Estimates, from a fitted model

Columns: ML-estimated band gap [electronvolts]; ML-estimated high-frequency dielectric constant; ML-estimated coefficient of thermal expansion [10⁻⁶/K]
Y1.99Eu0.01O2Se: 3.67 4.9 10.3
AgBaS3Sc: 2.24 6.4 14.3
Cd0.99Mg0.01O: 2.49 5.3 14.0
LiMgP0.8V0.2O4: 3.88 2.7 10.5
Ga0.04Nb0.96Cu3Se4 (P-43m): 2.17 6.4 12.0
Zn0.34Hg0.66Se: 0.56 9 5.3
Sn0.82Ti0.18O2: 3.77 4.4 4.9
Gd4LiPrPb2O12: 3.08 4.5 10.1
MgGeSb2 (Pna21): 0.87 12 5.1
Dy3GaCuS7: 2.37 6.3 10.3
CoAg0.8H9.2C4O6: 3.12 2.8 24.3
LiP4N7: 4.92 4.2 7.3
CsHo2Cu3S5 (Cmcm, #63): 2.17 6.3 14.8
NiC2O0.15S1.85N2: 2.48 4.5 16.8
K7BiP6S20: 2.34 4.4 27.2
KMn0.25Zn0.75As: 0.86 7.9 23.1
K3B5.4Tb0.6ClO10: 6.39 2.4 18.3
Ba2Ti4O9F2: 3.20 4.4 10.9
Y2SnI2: 0.48 10 19.5
Ca0.94Cu0.06Yb2O4 (Pnma, #62): 4.33 3.8 10.2
K2PtO3: 1.39 4.1 20.1
Ga0.3In1.7Se3: 1.92 6.6 10.4
AgLa0.4Sc0.6O2: 3.66 4.9 5.7
SrSc2Si3O10: 6.52 3.1 5.4